Ta(110) contact to 1L-Sb2Te3; ML-r²SCAN+rVV10; rigid work of separation: 4.0 J m-2
CdAlSbTe (R3m, #160), vacant Te site, in the growth limit that most favours this defect; ML-r²SCAN+rVV10 with HSE06 band edges (remark: further charges may be stable); midgap formation energy: 1.5 eV
BaLa3Ag4 (P4/mmm, #123); ML-r²SCAN; plasma energy ħω_p: 4.0 eV
Cs2GaAsS (Pbam, #55); ML-HSE06+D3; ΔEf: -0.9 eV/atom